Rough figures, taken from calculations and perturbed at random

When the tin-oxygen pair (Sn_Hf–O_i) in monoclinic HfO2 is calculated with approximate HSE, the binding energy (positive if they attract) (Sn_Hf(0) + O_i(-2) → Sn_Hf–O_i(-2)) is -0.1 eV.
When diffusion of aluminum-site lanthanum via aluminum vacancies in AlN in No. 186 (wurtzite, q=-3) is calculated with approximate r²SCAN, the migration barrier (within the (0 0 1) plane) is 3.01 eV.
We ran approximate HSE on the calcium-vacancy pair (CaAl–VO) in sapphire (Al2O3) and found that its transition level above valence band (0/-1) is 5.05 eV.
We ran approximate HSE on the tantalum-hydrogen pair (Ta_Sn–H_i) in rutile SnO2 and found that its binding energy (positive if they attract) (Fermi level at the valence band's top) is -0.04 eV.
When the strontium-strontium pair (SrHf–SrHf) in ordered Hf0.5Zr0.5O2 in No. 7 (modeled as an ordered alloy) is calculated with approximate HSE (remark: Sr_Hf–Sr_Hf(-4) can rearrange into a lower defect), the binding energy (positive if they attract) (Sr_Hf(-2) + Sr_Hf(-2) → Sr_Hf–Sr_Hf(-4)) is -0.53 eV.
When the carbon-copper pair (C_O–Cu_i) in alpha-quartz SiO2 in No. 154 is calculated with approximate HSE, the binding energy (positive if they attract) (C_O(-1) + Cu_i(+1) → C_O–Cu_i(0)) is 3.45 eV.